Estimates from a network trained on simulations (not simulated directly).

an orthorhombic CaTiO₃(010)/tetragonal BaTiO₃(210) junction was studied in ML-r2SCAN+rVV10 (remark: this method failed a lab check), where its work of separation W_sep equals 2.33 J m-2.
Within ML-r2SCAN+rVV10, a monoclinic LuNbO₄(010)/tetragonal Ca₄As₂O(001) junction (remark: this method failed a lab check) is found to have a work of separation W_sep of 0.85 J m-2.